| compound | symmetry | theory | result |
|---|---|---|---|
| C2 Fe1 N4 Tc3 Zr2 | P3, trigonal | ML-DFT (r2SCAN) | direction-averaged coefficient of linear thermal expansion (CLTE) at 300 K 6.1 ppm/°C |
| Bi1 O3 Sc1 | Pna21, orthorhombic | ML-DFT (r2SCAN) | direction-averaged coefficient of linear thermal expansion (CLTE) at 300 K 7.8 ppm/°C |
| Sr3HfIr8Ge4 | Pm-3m | ML-r²SCAN, quasi-harmonic to first order | r2SCAN-calculated average linear thermal expansivity at T = 300 K 10.0 ppm/°C |
| Cu2 Ge4 O1 | Fd-3m, cubic | ML-DFT (r2SCAN) | direction-averaged coefficient of linear thermal expansion (CLTE) at 300 K 11.1 ppm/°C |
| Co1 Ti2 | P63/mmc, hexagonal | ML-r²SCAN+rVV10, quasi-harmonic to first order | r2SCAN-calculated average linear thermal expansivity at T = 300 K 8.1 ppm/°C |
| Gd2 S3 | Ia-3, cubic | ML-DFT (r2SCAN) | direction-averaged coefficient of linear thermal expansion (CLTE) at 300 K 7.6 ppm/°C |
| As3 Mn2 Ni5 | Cmc21, orthorhombic | ML-r²SCAN+rVV10, quasi-harmonic to first order | r2SCAN-calculated average linear thermal expansivity at T = 300 K 13.9 ppm/°C |
| Ga3 Pt2 Sn8 Zr5 | P63/mcm, hexagonal | ML-DFT (r2SCAN) | direction-averaged coefficient of linear thermal expansion (CLTE) at 300 K 12.6 ppm/°C |
| C11 Cu1 Os3 Y6 | Pnma, orthorhombic | ML-r²SCAN, quasi-harmonic to first order | r2SCAN-calculated average linear thermal expansivity at T = 300 K 6.7 ppm/°C |
| La2ONCl | C2/m | ML-r²SCAN, quasi-harmonic to first order | r2SCAN-calculated average linear thermal expansivity at T = 300 K 10.1 ppm/°C |
| Ge1 Ti5 | P-62m, hexagonal | ML-DFT (r2SCAN) | direction-averaged coefficient of linear thermal expansion (CLTE) at 300 K 9.1 ppm/°C |
| ordered Ta0.5Nb1.5Ga | Cmmm, orthorhombic | ML-r²SCAN, quasi-harmonic to first order | r2SCAN-calculated average linear thermal expansivity at T = 300 K 7.6 ppm/°C |
| Ba1 K1 Pd2 S2 | P213, cubic | ML-DFT (r2SCAN) | direction-averaged coefficient of linear thermal expansion (CLTE) at 300 K 17.0 ppm/°C |
| Cu1 Fe1 La1 Si2 | Pmmm, orthorhombic | ML-DFT (r2SCAN) | direction-averaged coefficient of linear thermal expansion (CLTE) at 300 K 11.2 ppm/°C |
| Ti3TaMn2 | P4/mmm | ML-DFT (r2SCAN) | direction-averaged coefficient of linear thermal expansion (CLTE) at 300 K 8.5 ppm/°C |
| Ac1 Fe1 Ge2 | Pmmm, orthorhombic | ML-DFT (r2SCAN) | direction-averaged coefficient of linear thermal expansion (CLTE) at 300 K 12.8 ppm/°C |
| Cl1 F2 In1 | Cmcm, orthorhombic | ML-DFT (r2SCAN) | direction-averaged coefficient of linear thermal expansion (CLTE) at 300 K 20.6 ppm/°C |
| PuMnSi2 | Cmcm | ML-r²SCAN, quasi-harmonic to first order | r2SCAN-calculated average linear thermal expansivity at T = 300 K 12.7 ppm/°C |
| Cu1 In1 Sb4 Sn1 | Pbcn, orthorhombic | ML-r²SCAN, quasi-harmonic to first order | r2SCAN-calculated average linear thermal expansivity at T = 300 K 10.5 ppm/°C |
| Li4 P2 Sr1 | P-3m1, trigonal | ML-r²SCAN+rVV10, quasi-harmonic to first order | r2SCAN-calculated average linear thermal expansivity at T = 300 K 21.3 ppm/°C |
| B12 In6 Ni3 Rh8 Y4 | Fmmm, orthorhombic | ML-r²SCAN, quasi-harmonic to first order | r2SCAN-calculated average linear thermal expansivity at T = 300 K 9.3 ppm/°C |
| Ba2 Ce1 O6 Pb1 | R-3, rhombohedral | ML-r²SCAN, quasi-harmonic to first order | r2SCAN-calculated average linear thermal expansivity at T = 300 K 8.9 ppm/°C |
| Au1 Ga2 Pd9 | P4/mmm, tetragonal | ML-DFT (r2SCAN) | direction-averaged coefficient of linear thermal expansion (CLTE) at 300 K 13.6 ppm/°C |
| BeMo6O12 | R3 | ML-r²SCAN, quasi-harmonic to first order | r2SCAN-calculated average linear thermal expansivity at T = 300 K 4.2 ppm/°C |